ML-r2SCAN+rVV10 predicts that Bi2PdMn2 [P2/m] has a max. atomic moment of 4 μ_B.
ML-r2SCAN predicts that IrTi6Hf5C5N4 [P21/c] has a lowest-energy plasmon of 17 eV.
ML-r2SCAN predicts that TiNbGe2As2 [P4mm] has a predicted fundamental gap including spin–orbit effects of 0.0 eV.
ML-r2SCAN+U predicts that MoZnF6 [R-3] has a zero-point vibrational energy of 50 meV atom⁻¹.
ML-r2SCAN gives Ag4Cu2Sc2CsSb5 [P4/nmm] a DOS at the Fermi level (SOC included) of 0.24 per eV per atom.
ML-r2SCAN predicts that CuSc2O4 [P-1] has a crystal binding energy relative to isolated atoms of 6.3 eV per atom.
ML-r2SCAN predicts that In8S [P21/m] has a worst-axis ρ0λ of 24 ×10⁻¹⁶ Ω m².
ML-r2SCAN+rVV10 predicts that Y8BTe4S3 [R-3m] has a net spin moment of 0.00 μB per atom.
ML-r2SCAN+rVV10 predicts that ZnIrBa2 [R3m] has a shear wave velocity of 0.98 km/s.
ML-r2SCAN+U gives Mg5SnO10La2 [Pnma] a ΔHf (incl. SOC) of -3.0 eV per atom.
ML-r2SCAN+rVV10 gives Y4SnBiSe2 [P2/m] (remark: probably metallic, and in good metals electrons carry most of the heat) a minimal lattice thermal conductivity (k_min) of 0.58 W/m-K.
ML-r2SCAN+rVV10 predicts that Bi2Er2Ca6Te9Se3 [P63/mmc] has a me* along c of 1.9 m_0.